ML-r2SCAN meta-GGA predicts that Ba₅Au₃ intermetallic (C2/m) has an imaginary permittivity ε″ at 633 nm of 9.
ML-r2SCAN meta-GGA gives ZrNiRh₄ intermetallic (Cmcm) an imaginary permittivity ε″ at 633 nm of 31.
ML-r2SCAN meta-GGA predicts that YZn intermetallic (Fmmm) has an imaginary permittivity ε″ at 633 nm of 17.
ML-r2SCAN meta-GGA predicts that the magnesium palladium antimonide Mg₅Pd₄Sb₄ (I4/m) has an imaginary permittivity ε″ at 633 nm of 15.
ML-r2SCAN+rVV10 predicts that LaBa₂Bi₃ intermetallic (Immm) has an imaginary permittivity ε″ at 633 nm of 8.
ML-r2SCAN meta-GGA predicts that Ba₃In₂Sn₂ intermetallic (Immm) has an imaginary permittivity ε″ at 633 nm of 16.
ML-r2SCAN meta-GGA gives the scandium hafnium zirconium telluride Sc₃Hf₂ZrTe₆ (C2/m) an imaginary permittivity ε″ at 633 nm of 8.
ML-r2SCAN meta-GGA predicts that the zirconium copper phosphide Zr₄Cu₃P₈ (P4̄m2) has an imaginary permittivity ε″ at 633 nm of 23.
ML-r2SCAN meta-GGA predicts that Zn₁₂Ni₂As₂Rh₁₃ (P3m1) has an imaginary permittivity ε″ at 633 nm of 21.
ML-r2SCAN meta-GGA gives HfTiPb₂ intermetallic (I4/mmm) an imaginary permittivity ε″ at 633 nm of 22.
ML-r2SCAN meta-GGA gives Sr₂Ag₄ZnGa₃ intermetallic (P4̄m2) an imaginary permittivity ε″ at 633 nm of 14.
ML-r2SCAN meta-GGA predicts that ZrCdBN (P4/nmm) has an imaginary permittivity ε″ at 633 nm of 14.